A fitted model's guesses for possibly hypothetical materials.

formula, theory, remark, effective work function of the metal on the dielectric [eV]
Tl3Ir/a-SiO2, ML-r²SCAN, a learned potential made the glass; this method failed a lab check, 3.7
crystalline Zn3AlN4/a-ZrO2, ML-r²SCAN, a learned potential made the glass; this method failed a lab check, 4.0
Cd3Ti/a-Al2O3, ML-r²SCAN, a learned potential made the glass; this method failed a lab check, 3.7
Sn3Pt on amorphous HfO2, ML-r²SCAN, a learned potential made the glass; this method failed a lab check, 4.3